Output of a DFT surrogate for known or invented materials (not first-principles results):

Q: What does ML-DFT (r2SCAN) give for a S3Au gate on amorphous HfO2 (remark: a learned potential made the glass)?
A: The unrelaxed work of separation is 1.14 J/m².

Q: What does ML-r2SCAN+rVV10 give for Tl(0001) on CaF2(110) (fluorite structure) (remark: this method failed a lab check)?
A: The work of separation is 0.36 J/m².

Q: What does ML-DFT (r2SCAN) give for the (212) CrMn2Pd9 surface (space group P4/mmm)?
A: The surface energy is 1.70 J/m2.

Q: What does ML-r2SCAN+rVV10 give for the (01-14) Zr3Tc2Pd surface (space group P-3m1)?
A: The work function is 4.23 eV.

Task: estimate the ML-DFT (r2SCAN) result for a crystalline Hf3YC4 gate on amorphous HfO2 (remark: a learned potential made the glass; this method failed a lab check).
Answer: effective work function 3.59 eV

Q: What does ML-DFT (r2SCAN) give for YNi4Pt3 (space group Pmma)?
A: The bulk modulus is 181 GPa.

Task: estimate the ML-DFT (r2SCAN) result for TmRuGa3 (space group Pm-3m).
Answer: resistivity at 300 K 33.9 μΩ cm

Task: estimate the ML-DFT (r2SCAN) result for W3TaCN (space group P-3m1).
Answer: plasma frequency 3.96 eV

Q: What does ML-r2SCAN+rVV10 with HSE06 band edges give for Fm-3m Rb2PbCl6(110) on Pnma LaInO3(110)?
A: The valence offset (film less substrate) is -1.24 eV.

Task: estimate the ML-DFT (r2SCAN) result for Sr2CoGa3Sn4 (space group P-4m2).
Answer: shear modulus 19.7 GPa

Q: What does ML-HSE06+SOC give for In0.1875Ga0.8125As0.625P0.375/CdSe0.375S0.625 grown on InP(110) (remark: this method failed a lab check)?
A: The electron barrier from the first layer into the second is -0.07 eV.

Q: What does ML-DFT (r2SCAN) give for the (20-21) Zr3Os3YSi2 surface (space group P-62m)?
A: The work function is 3.89 eV.

Q: What does ML-hybrid DFT (HSE06) give for a vacant Sn site in SnLi2SrSe4 (space group I222) (remark: further charges may be stable)?
A: The transition level above valence band (0/-1) is 1.50 eV.

Q: What does ML-DFT (r2SCAN) give for Ni5Au2Al (space group Pbam)?
A: The plasma frequency is 3.89 eV.

Task: estimate the ML-DFT (r2SCAN) result for TlCuO2 (space group Cmcm) (absolute temperature 300 K).
Answer: isotopically pure lattice thermal conductivity 3.4 W/(m K)

Q: What does ML-hybrid DFT (HSE06) give for the (001) FeSe surface (space group P4/nmm) (from the bulk band edges)?
A: The ionization potential is 5.47 eV.

Task: estimate the ML-DFT (r2SCAN) result for Li4Ca3P4 (space group Immm).
Answer: hole mass 0.45 m_e

Task: estimate the ML-r2SCAN+U result for RaPrMn2O5 (space group C2/m) (remark: without LO-TO splitting).
Answer: highest zone-center phonon 596 cm-1

Q: What does ML-r2SCAN+rVV10 with HSE06 band edges give for monolayer Bi2Se3 on Ta2Se (remark: this method failed a lab check)?
A: The electron barrier is -0.78 eV.

Task: estimate the ML-hybrid DFT (HSE06) result for Li3MnO4 (space group Pnma).
Answer: electronic permittivity 3.16

Task: estimate the ML-DFT (r2SCAN) result for CsK(ClO4)2 (space group P2_1/m).
Answer: electronic permittivity by r2SCAN 2.19

Task: estimate the ML-PBE0 result for Lu2HfSc2TiO10 (space group Pmmn).
Answer: electronic permittivity 3.83

Q: What does ML-DFT (r2SCAN) give for the (0001) Lu5Si3C surface (space group P6_3/mcm)?
A: The work function is 2.66 eV.

Task: estimate the ML-r2SCAN+rVV10 with HSE06 band edges result for Bi on the Y site in La2YBi3O9 (space group R3) (under the most favorable growth conditions for the defect) (remark: further charges may be stable).
Answer: formation energy with Fermi level in mid gap 0.03 eV